Q: What does ML-r²SCAN+rVV10 give for Ga₁₇Y₁₅ [I4̄3m]?
A: The predicted band-gap energy is 0.0 eV.

Task: estimate the ML-r²SCAN+rVV10 result for C₉H₉Br₂NiN₂ [C2/m].
Answer: hole eff. mass 10 mₑ

Task: estimate the ML-r²SCAN result for the (0001) surface of LaGaPt2Si2 [P-3m1].
Answer: work function 3.5 eV

Q: What does ML-r²SCAN give for zinc in aluminum at 700 K?
A: The intergranular segregation free energy is -0.2 eV.

Task: estimate the ML-r²SCAN+rVV10 result for amorphous Nb₂O₅-ZrO₂ (molar ratio 83.5:16.5) (remark: a learned potential made the glass).
Answer: mass per unit volume 4.3 g/cm^3

Task: estimate the ML-r²SCAN+rVV10 result for Sb(0001) on BaSO4(001) (baryte structure) (remark: this method failed a lab check).
Answer: W_sep 0.2 J m⁻²

Q: What does ML-r²SCAN+rVV10 give for a film of RbHoO₂(0001) [R3̄m] on Ti₂GaC(0001) [P6₃/mmc] (remark: this method failed a lab check)?
A: The W_sep is 0.4 J m⁻².

Q: What does ML-r²SCAN+rVV10 give for Bi₂Ni₂S₅ [C2/m]?
A: The electron band mass is 1.0 mₑ.

Q: What does ML-r²SCAN give for La₆SeAu₂Zn [R3]?
A: The shear modulus is 14 GPa.

Task: estimate the ML-r²SCAN result for Au3In on 6H-SiC(0001).
Answer: interfacial energy σ 1.4 J m⁻²

Q: What does ML-r²SCAN give for NiZnAl₄ [P4mm]?
A: The shear modulus is 56 GPa.

Task: estimate the ML-r²SCAN+rVV10 result for the (112) face of BiTh₂Te₃ [P4̄m2].
Answer: surface energy per unit area 0.7 J m⁻²